## Ta3Sn/AlN(000-1) stack
ML-r2SCAN with HSE06 band edges results
remark: this method failed a lab check
electron barrier: 2.2 eV

## ZrCr2/ZnO(000-1) stack
ML-r2SCAN with HSE06 band edges results
remark: this method failed a lab check
electron barrier: 0.2 eV

## VSb2 on H-terminated diamond(111)
ML-r2SCAN with HSE06 band edges results
remark: this method failed a lab check
electron barrier: 4.8 eV

## TaAl3/Si(001) stack
ML-r2SCAN with HSE06 band edges results
remark: this method failed a lab check
electron barrier: 0.4 eV

## Ca5Au3/Ge(001) stack
ML-r2SCAN with HSE06 band edges results
remark: this method failed a lab check
electron barrier: 0.3 eV

## Mg/diamond(001) stack
ML-r2SCAN with HSE06 band edges results
remark: this method failed a lab check
electron barrier: 4.5 eV

## BaGe6 on GaN(0001)
ML-r2SCAN with HSE06 band edges results
remark: this method failed a lab check
electron barrier: 0.2 eV

## MgY/c-BN(001) stack
ML-r2SCAN with HSE06 band edges results
remark: this method failed a lab check
electron barrier: 3.3 eV

## Zr3Cu4Si2/InAs(110) stack
ML-r2SCAN with HSE06 band edges results
remark: this method failed a lab check
electron barrier: -0.5 eV

## TaB2/6H-SiC(0001) stack
ML-r2SCAN with HSE06 band edges results
remark: this method failed a lab check
electron barrier: 0.1 eV

## ScIr2 on 6H-SiC(0001)
ML-r2SCAN with HSE06 band edges results
remark: this method failed a lab check
electron barrier: 1.2 eV

## PdTe/Si(001) stack, with Te segregation
ML-r2SCAN with HSE06 band edges results
remark: this method failed a lab check
electron barrier: 0.5 eV

## HfGa3/Ge(111) stack
ML-r2SCAN with HSE06 band edges results
remark: this method failed a lab check
electron barrier: 0.6 eV

## ZrVSi/6H-SiC(0001) stack
ML-r2SCAN with HSE06 band edges results
remark: this method failed a lab check
electron barrier: 1.1 eV

## HfRu/Ge(001) stack
ML-r2SCAN with HSE06 band edges results
remark: this method failed a lab check
electron barrier: 0.5 eV

## LaZn/ZnO(000-1) stack
ML-r2SCAN with HSE06 band edges results
remark: this method failed a lab check
electron barrier: -0.1 eV

## Au5Sn/GaN(10-10) stack
ML-r2SCAN with HSE06 band edges results
remark: this method failed a lab check
electron barrier: 1.0 eV

## VB/c-BN(110) stack
ML-r2SCAN with HSE06 band edges results
remark: this method failed a lab check
electron barrier: 3.1 eV

## Zr3In/Cd2SeTe(110) stack
ML-r2SCAN with HSE06 band edges results
remark: this method failed a lab check
electron barrier: -0.3 eV

## Mg on GaN(10-10)
ML-r2SCAN with HSE06 band edges results
remark: this method failed a lab check
electron barrier: 1.2 eV

## CaPb3/3C-SiC(110) stack
ML-r2SCAN with HSE06 band edges results
remark: this method failed a lab check
electron barrier: 0.7 eV

## VPt2 on AlGaN2(000-1)
ML-r2SCAN with HSE06 band edges results
remark: this method failed a lab check
electron barrier: 2.0 eV

## TiH2/Ga2AsSb(001) stack
ML-r2SCAN with HSE06 band edges results
remark: this method failed a lab check
electron barrier: 0.0 eV

## ZrCu5/GaN(000-1) stack
ML-r2SCAN with HSE06 band edges results
remark: this method failed a lab check
electron barrier: 0.8 eV